Neural-network predictions for real and hypothetical materials:

ML-DD-RSH-CAM run on tetragonal PdS (space group P42/m), Cl on the S site (remark: further charges may be stable) finished: transition level above valence band (+1/0) = 0.73 eV
ML-r2SCAN with HSE06 band edges run on orthorhombic Na2AuBi (space group Cmcm), Mg on the Na site (remark: further charges may be stable) finished: transition level above valence band (+1/0) = 0.60 eV
ML-r2SCAN with HSE06 band edges run on orthorhombic ScAlN2 (space group Pmc21), C on the N site (remark: further charges may be stable) finished: transition level above valence band (+1/0) = 0.92 eV
ML-HSE run on monoclinic Rb4ThMo4O16 (space group C2/c), Zn interstitial defect (remark: further charges may be stable) finished: transition level above valence band (+1/0) = 4.07 eV
ML-r2SCAN with HSE06 band edges run on tetragonal K2Na4Be2O5 (space group P42/mnm), Ca on the K site (remark: further charges may be stable) finished: transition level above valence band (+1/0) = 3.97 eV
ML-HSE run on cubic La3Au3Sb4 (space group I-43d), native Au interstitial (remark: further charges may be stable) finished: transition level above valence band (+1/0) = 0.91 eV
ML-HSE run on monoclinic ZnWO4, Dy on the Zn site (remark: further charges may be stable; 4f levels left out) finished: transition level above valence band (+1/0) = 4.06 eV
ML-r2SCAN+rVV10 with HSE06 band edges run on monoclinic SiCuZnHfS4 (space group P2/m), H interstitial defect (remark: further charges may be stable) finished: transition level above valence band (+1/0) = 0.65 eV
ML-HSE run on orthorhombic Mg3WN4 (space group Pmn21), N antisite on the Mg site (remark: further charges may be stable) finished: transition level above valence band (+1/0) = 1.69 eV
ML-HSE run on monoclinic Ca2SiSe4 (space group Cm), Mn on the Si site (remark: further charges may be stable) finished: transition level above valence band (+1/0) = 0.27 eV
ML-DD-RSH-CAM run on monoclinic BaAlSiO4F (space group C2/c), F vacancy defect (remark: further charges may be stable) finished: transition level above valence band (+1/0) = 6.43 eV
ML-DD-RSH-CAM run on MgZn7O8 (space group P3m1), interstitial H (remark: further charges may be stable) finished: transition level above valence band (+1/0) = 4.20 eV
ML-HSE run on monoclinic SrY3HfN5 (space group P21/m), Zr on the Y site (remark: further charges may be stable) finished: transition level above valence band (+1/0) = 1.25 eV
ML-r2SCAN+rVV10 with HSE06 band edges run on hexagonal K5AuAs2 (space group P63/mmc), As vacancy defect (remark: further charges may be stable) finished: transition level above valence band (+1/0) = 1.02 eV
ML-r2SCAN with HSE06 band edges run on tetragonal MgZrWO6 (space group P42nm), B on the Zr site (remark: further charges may be stable) finished: transition level above valence band (+1/0) = 0.92 eV
ML-r2SCAN with HSE06 band edges run on HfZr3O8 (space group I-42m), Nb on Hf's site (remark: further charges may be stable) finished: transition level above valence band (+1/0) = 4.03 eV
ML-HSE run on monoclinic Cu2TiSe3 (space group C2/m), F on the Se site (remark: further charges may be stable) finished: transition level above valence band (+1/0) = 0.64 eV
ML-r2SCAN with HSE06 band edges run on InSbO4 (space group P21/c), Eu on In's site (remark: further charges may be stable) finished: transition level above valence band (+1/0) = 0.77 eV
ML-r2SCAN+rVV10 with HSE06 band edges run on monoclinic LaBi3Se6 (space group P21/m), Sn on the Bi site (remark: further charges may be stable) finished: transition level above valence band (+1/0) = 0.55 eV
ML-HSE run on trigonal Ba3Sr5Si2Sn3 (space group P321), native Sr interstitial (remark: further charges may be stable) finished: transition level above valence band (+1/0) = 0.57 eV
ML-r2SCAN with HSE06 band edges run on orthorhombic SrSnO3 (space group Pnma), Sb on the Sn site (remark: further charges may be stable) finished: transition level above valence band (+1/0) = 3.55 eV
ML-r2SCAN with HSE06 band edges run on Ga7AlO12 (space group P-1), Ge on Ga's site (remark: further charges may be stable) finished: transition level above valence band (+1/0) = 4.33 eV
ML-HSE run on Sc3O5 (space group Pc), N on O's site (remark: further charges may be stable) finished: transition level above valence band (+1/0) = 1.89 eV
ML-r2SCAN+rVV10 with HSE06 band edges run on tetragonal Cd5SeS4 (space group I-4m2), native S interstitial (remark: further charges may be stable) finished: transition level above valence band (+1/0) = 0.47 eV
ML-DD-RSH-CAM run on tetragonal SrGe2P2 (space group P42mc), S on the P site (remark: further charges may be stable) finished: transition level above valence band (+1/0) = 1.15 eV
ML-r2SCAN with HSE06 band edges run on orthorhombic ZnB12C2 (space group Imma), native C interstitial (remark: further charges may be stable) finished: transition level above valence band (+1/0) = 0.94 eV
ML-r2SCAN+rVV10 with HSE06 band edges run on Mg2Sc2Te5 (space group R3m), Te vacancy (remark: further charges may be stable) finished: transition level above valence band (+1/0) = 1.09 eV
ML-HSE run on cubic Ga4AsP3 (space group P-43m), Sn on the Ga site (remark: further charges may be stable) finished: transition level above valence band (+1/0) = 1.97 eV
ML-r2SCAN with HSE06 band edges run on cubic Al3GaP4 (space group P-43m), P antisite on the Al site (remark: further charges may be stable) finished: transition level above valence band (+1/0) = 1.55 eV
ML-HSE run on Sr2Li8GeTe7As8 (space group Pm), As vacancy (remark: further charges may be stable) finished: transition level above valence band (+1/0) = 0.51 eV
ML-HSE run on cubic diamond (C), H interstitial defect (remark: further charges may be stable) finished: transition level above valence band (+1/0) = 1.41 eV
ML-HSE run on rhombohedral ZnZrO3 (space group R-3), Al on the Zn site (remark: further charges may be stable) finished: transition level above valence band (+1/0) = 4.90 eV